Estimates for ideal, clean interfaces

Fd-3m LaRu2(110) on P63/mmc Ti2AlN(0001) | surrogate r2SCAN+rVV10 | work of separation 4.5 J m-2
ZrC(100) with a Bi(01-12) overlayer | surrogate r2SCAN+rVV10 | work of separation 1.58 J m-2
Ca3Ti2O7(110) with a SmRh(110) overlayer | surrogate r2SCAN+rVV10 (remark: this method failed a lab check: work of separation) | work of separation 1.52 J m-2
ZnSb(010) with a TiAlN2(001) [rock salt (100)] overlayer | surrogate r2SCAN+rVV10 (remark: this method failed a lab check: work of separation) | work of separation 1.22 J m-2
K2O(110) with a RbCaF3(100) overlayer | surrogate r2SCAN+rVV10 | work of separation 1.08 J m-2
LiRhO2(10-14) with a Ru(10-10) overlayer | surrogate r2SCAN+rVV10 (remark: this method failed a lab check: work of separation) | work of separation 2.8 J m-2
Cu(110) with a TiSi2(111) (Fddd) overlayer | surrogate r2SCAN+rVV10 | work of separation 2.87 J m-2
Pm-3m FeRh(100) on P-6m2 WN(10-10) | surrogate r2SCAN+rVV10 | work of separation 4.55 J m-2
MoSi2(001) with a CoGe(001) overlayer | surrogate r2SCAN+rVV10 | work of separation 3.71 J m-2
I41/amd Sn(100) on P63mc MgTe(10-10) | surrogate r2SCAN+rVV10 (remark: this method failed a lab check: work of separation) | work of separation 0.47 J m-2
Ca3VN3(010) with a Ti3O(0001) overlayer | surrogate r2SCAN+rVV10 (remark: this method failed a lab check: work of separation) | work of separation 1.92 J m-2
I41/amd YSi2(001) on Im-3 IrP3(100) | surrogate r2SCAN+rVV10 (remark: this method failed a lab check: work of separation) | work of separation 2.01 J m-2
InSb(111)A with a NdHg(111) overlayer | surrogate r2SCAN+rVV10 (remark: this method failed a lab check: work of separation) | work of separation 1.8 J m-2
CdTe(111)B with a Na2Se(111) overlayer | surrogate r2SCAN+rVV10 | work of separation 0.64 J m-2
PtGe2(110) with an YMg(100) overlayer | surrogate r2SCAN+rVV10 | work of separation 3.32 J m-2
GeF2(011) with a RhSi(110) overlayer | surrogate r2SCAN+rVV10 (remark: this method failed a lab check: work of separation) | work of separation 0.53 J m-2